Estimates for ideal, clean interfaces

Formula  Theory  Remark  Result
Fm-3m Fe3Al (100)/I4/mmm Sr2TiO4 (001) interface  surrogate r²SCAN+rVV10  this method failed a lab check: work of separation  ideal work of separation (W_sep) 1.48 J/m²
Fm-3m HoTe (100)/I4_1/amd LuVO4 (110) interface  surrogate r²SCAN+rVV10  this method failed a lab check: work of separation  ideal work of separation (W_sep) 0.89 J/m²
Cmcm BaPd (010)/Cmcm NiB (010) interface  surrogate r²SCAN+rVV10  -  ideal work of separation (W_sep) 1.38 J/m²
Pm-3m ScRh3 (100)/P6_3mc MgTe (11-20) interface  surrogate r²SCAN+rVV10  this method failed a lab check: work of separation  ideal work of separation (W_sep) 2.05 J/m²
P2_13 PdGa (100)/Pnma PdSi (101) interface  surrogate r²SCAN+rVV10  -  ideal work of separation (W_sep) 2.21 J/m²
Fm-3m ThN(100) on P63/mmc NbSe2(0001)  surrogate r²SCAN+rVV10  -  ideal work of separation (W_sep) 2.35 J/m²
P4/mmm TaRu (101)/Pm-3n V3Si (100) interface  surrogate r²SCAN+rVV10  -  ideal work of separation (W_sep) 4.68 J/m²
R-3m Ca2Pt3O8(0001) on R-3 MgPSe3(0001)  surrogate r²SCAN+rVV10  -  ideal work of separation (W_sep) 0.36 J/m²
P4132 Mo3Al2C(110) on Pm-3m ThTe(110)  surrogate r²SCAN+rVV10  -  ideal work of separation (W_sep) 2.5 J/m²
Cmme Pb2OClF (010)/Pnma YCuS2 (100) interface  surrogate r²SCAN+rVV10  -  ideal work of separation (W_sep) 0.7 J/m²
Ir(001) on Ca-ended CaSnO3(010) (orthorhombic perovskite structure)  surrogate r²SCAN+rVV10  this method failed a lab check: a work of adhesion's change between two substrates  separation work 1.37 J/m²
P6/mmm YCu5 (0001)/Fm-3m PbSe (100) interface  surrogate r²SCAN+rVV10  this method failed a lab check: work of separation  ideal work of separation (W_sep) 1.76 J/m²
P-3m1 HfSe2(0001) on Pnma BaH2(100)  surrogate r²SCAN+rVV10  -  ideal work of separation (W_sep) 0.41 J/m²
Fm-3m K2Te (110)/Fddd Ag2SO4 (011) interface  surrogate r²SCAN+rVV10  -  ideal work of separation (W_sep) 1.14 J/m²
Cmce CoGe2 (201)/P4/mmm NbIr (100) interface  surrogate r²SCAN+rVV10  -  ideal work of separation (W_sep) 4.04 J/m²
Fm-3m Ir (100)/P-43m Cu3TaS4 (100) interface  surrogate r²SCAN+rVV10  this method failed a lab check: work of separation  ideal work of separation (W_sep) 1.92 J/m²
F-43m GaAs (111)A/R-3m TlSbTe2 (0001) interface  surrogate r²SCAN+rVV10  -  ideal work of separation (W_sep) 0.29 J/m²
P4/mmm TiAl(101) on Pm-3n Nb3Pt(110)  surrogate r²SCAN+rVV10  -  ideal work of separation (W_sep) 4.33 J/m²
Fm-3m CaF2 (110)/Pm-3m K3OI (100) interface  surrogate r²SCAN+rVV10  -  ideal work of separation (W_sep) 0.92 J/m²
P42/mnm MoO2(100) on P63/mmc Co(0001)  surrogate r²SCAN+rVV10  -  ideal work of separation (W_sep) 1.91 J/m²
P4/mmm TiAl(001) on P4/nmm BaHBr(001)  surrogate r²SCAN+rVV10  this method failed a lab check: work of separation  ideal work of separation (W_sep) 0.68 J/m²
Pm-3m YAg(110) on Cmcm InPO4(011)  surrogate r²SCAN+rVV10  this method failed a lab check: work of separation  ideal work of separation (W_sep) 2.51 J/m²
P-6m2 TaN (10-10)/P4/mbm Nb3B2 (100) interface  surrogate r²SCAN+rVV10  -  ideal work of separation (W_sep) 3.16 J/m²
R-3m Bi2Se3 (0001)/R-3m Sb2Te3 (0001) interface  surrogate r²SCAN+rVV10  -  ideal work of separation (W_sep) 0.32 J/m²